MnSc5In in P4/mmm, #123
functional: ML-r2SCAN meta-GGA
fractional change in magnetic moment per fractional change in volume: 0.72